Learned estimates of DFT results for possibly hypothetical materials (not first-principles results)

## CaBi4Te7 (space group P-3m1), (10-12) surface
ML-r2SCAN meta-GGA results
surface energy σ: 0.35 J/m^2

## BiBr₂ClSSe₃W₂ (space group C2), (101)-oriented surface
ML-r2SCAN meta-GGA results
surface energy σ: 0.36 J/m^2

## Co₅PtTe₁₂ (space group C2/m), (10-1)-oriented surface
ML-r2SCAN+rVV10 results
surface energy σ: 0.53 J/m^2

## Ir₂O₈SiTi (space group P1), (010)-oriented surface
ML-r2SCAN+U results
surface energy σ: 1.38 J/m^2

## LaRu2SiAs2 (space group Cmmm), (221) surface
ML-r2SCAN meta-GGA results
surface energy σ: 1.08 J/m^2

## Zn2NBr (space group R-3m), (10-14) surface
ML-r2SCAN meta-GGA results
surface energy σ: 0.45 J/m^2

## Zr5Ni4Al (space group P4/m), (100) surface
ML-r2SCAN meta-GGA results
surface energy σ: 2.03 J/m^2

## CuGa₃Sm₂ (space group P3m1), (10-13)-oriented surface
ML-r2SCAN meta-GGA results
surface energy σ: 1.22 J/m^2